{"compound": "Y2MnFeO6", "space_group": "P-1, No. 2", "method": "ML-r2SCAN+U", "minimum phonon thermal conductivity [W m-1 K-1]": 1.53}
{"compound": "TiRh4Zn2Ge", "space_group": "P4/mmm, No. 123", "method": "ML-DFT (r2SCAN)", "remark": "probably metallic, and in good metals electrons carry most of the heat", "minimum phonon thermal conductivity [W m-1 K-1]": 1.10}
{"compound": "Ba3(BO3)As", "space_group": "P63/mmc, No. 194", "method": "ML-DFT (r2SCAN)", "minimum phonon thermal conductivity [W m-1 K-1]": 0.622}
{"compound": "HoSBr", "space_group": "Pmmn", "method": "ML-r2SCAN+rVV10", "minimum phonon thermal conductivity [W m-1 K-1]": 0.400}
{"compound": "Ti5Nb4GaC7", "space_group": "I-4m2", "method": "ML-DFT (r2SCAN)", "remark": "probably metallic, and in good metals electrons carry most of the heat", "minimum phonon thermal conductivity [W m-1 K-1]": 1.90}
{"compound": "Hf4In", "space_group": "Immm, No. 71", "method": "ML-DFT (r2SCAN)", "remark": "probably metallic, and in good metals electrons carry most of the heat", "minimum phonon thermal conductivity [W m-1 K-1]": 0.544}
{"compound": "TiTa2N5", "space_group": "Cmcm, No. 63", "method": "ML-DFT (r2SCAN)", "remark": "probably metallic, and in good metals electrons carry most of the heat", "minimum phonon thermal conductivity [W m-1 K-1]": 1.40}
{"compound": "Hf2SnAs", "space_group": "Cmcm, No. 63", "method": "ML-DFT (r2SCAN)", "remark": "probably metallic, and in good metals electrons carry most of the heat", "minimum phonon thermal conductivity [W m-1 K-1]": 0.615}